{"formula": "SrRb2GeBr6", "sg": "Fm-3m, No. 225", "xc": "ML-r2SCAN+rVV10", "DOS effective mass m*_DOS (holes) [m0]": 3.8}
{"formula": "Sn4ScAu3La2", "sg": "P3m1, No. 156", "xc": "ML-r²SCAN", "ε_2 at 2 eV excluding the intraband (Drude) term": 23}